Estimates for ideal, clean interfaces

ML-estimated r2SCAN+rVV10 run on F-43m BeS(110) on C2/c LaNbO4(110) finished: work of separation = 0.85 J/m^2
ML-estimated r2SCAN+rVV10 run on film of NiB (010) (Cmcm) on PbTiO3 (100) (Pm-3m) (remark: this method failed a lab check: work of separation) finished: work of separation = 1.08 J/m^2